Surrogate-model predictions for materials that may not exist:

ML-HSE06 with spin–orbit coupling gives indium phosphide/GaAsSb (Sb fraction 0.25), strained to AlAs (001) (remark: this method failed a lab check) a valence-band offset (InP minus GaAs₀.₇₅Sb₀.₂₅) of -0.7 eV.